Surrogate-model predictions

ML-estimated r²SCAN+rVV10 gives the cubic Pd3Sn(100)/tetragonal AgGaS2(110) interface (remark: this method failed a lab check: work of separation) a work of separation W_sep of 1.8 J m-2. ML-estimated r²SCAN+rVV10 predicts that the hexagonal WN(0001)/cubic Nb3Pt(110) interface has a work of separation W_sep of 6 J m-2. ML-estimated r²SCAN+rVV10 gives the MgCu2-type YNi2(111)/cubic LaNi2(111) interface a work of separation W_sep of 3.4 J m-2. ML-estimated r²SCAN+rVV10 gives I4/m Hf5Te4(110) on I4/mcm Ta2Ni(211) a work of separation W_sep of 2.4 J m-2. ML-estimated r²SCAN+rVV10 predicts that I41/amd Mo2N(101) on Pnma PdGe(101) has a work of separation W_sep of 3.9 J m-2. ML-estimated r²SCAN+rVV10 predicts that the tetragonal TaO2(110)/antifluorite Rh2P(111) interface has a work of separation W_sep of 1.6 J m-2. ML-estimated r²SCAN+rVV10 gives I-42d CdGeAs2(100) on P4/nmm PrOCl(001) a work of separation W_sep of 0.4 J m-2. ML-estimated r²SCAN+rVV10 gives the orthorhombic SrSn(010)/tetragonal Sr4P2O(101) interface (remark: this method failed a lab check: work of separation) a work of separation W_sep of 0.8 J m-2. ML-estimated r²SCAN+rVV10 predicts that the orthorhombic OsP2(101)/cubic Li2S(110) interface has a work of separation W_sep of 0.9 J m-2. ML-estimated r²SCAN+rVV10 predicts that the orthorhombic CaSnO3(100)/antifluorite K2Te(110) interface has a work of separation W_sep of 0.8 J m-2. ML-estimated r²SCAN+rVV10 gives the body-centered cubic W(100)/tetragonal Sn(110) interface a work of separation W_sep of 3.5 J m-2. ML-estimated r²SCAN+rVV10 predicts that the CuAu-type NbIr(100)/cubic MgSe(100) interface (remark: this method failed a lab check: work of separation) has a work of separation W_sep of 2 J m-2. ML-estimated r²SCAN+rVV10 gives the cubic MgSe(100)/cubic perovskite KTaO3(110) interface a work of separation W_sep of 0.9 J m-2. ML-estimated r²SCAN+rVV10 predicts that TiAl(101) on a TaSi2(11−21) substrate (remark: this method has passed no lab check, and failed one on pairs that react) has a work of separation W_sep of 3.6 J m-2. ML-estimated r²SCAN+rVV10 predicts that the tetragonal Mo2N(101)/tetragonal TaO2(100) interface has a work of separation W_sep of 2.5 J m-2. ML-estimated r²SCAN+rVV10 gives the orthorhombic Bi2GeO5(100)/tetragonal ZnSiAs2(100) interface a work of separation W_sep of 0.8 J m-2. ML-estimated r²SCAN+rVV10 gives Nb(110) on a LaB6(111) substrate (remark: this method has passed no lab check, and failed one on pairs that react) a work of separation W_sep of 3.4 J m-2. ML-estimated r²SCAN+rVV10 gives the hexagonal Nb2AlC(0001)/cubic PbS(111) interface (remark: this method failed a lab check: work of separation) a work of separation W_sep of 2.4 J m-2. ML-estimated r²SCAN+rVV10 gives the cubic ThN(100)/orthorhombic ZnSiN2(010) interface (remark: this method failed a lab check: work of separation) a work of separation W_sep of 2.9 J m-2. ML-estimated r²SCAN+rVV10 gives Pd(111) on a MoSi2(110) substrate (remark: this method has passed no lab check, and failed one on pairs that react) a work of separation W_sep of 4.2 J m-2. ML-estimated r²SCAN+rVV10 gives the hexagonal NbSi2(10-10)/face-centered cubic Al(110) interface a work of separation W_sep of 3.4 J m-2. ML-estimated r²SCAN+rVV10 gives the β-Co(111)/cubic BaF2(111) interface (remark: this method failed a lab check: work of separation) a work of separation W_sep of 0.5 J m-2. ML-estimated r²SCAN+rVV10 gives Pbcn Mo2C(111) on P-31m Ta2N(10-10) a work of separation W_sep of 4.7 J m-2. ML-estimated r²SCAN+rVV10 gives Fd-3m LiZn(100) on Fm-3m VN(100) a work of separation W_sep of 1.4 J m-2.